Ni5AgSi (P4/mmm) by ML-PBEsol+SOC -> ρ(300 K) 11.2 μΩ cm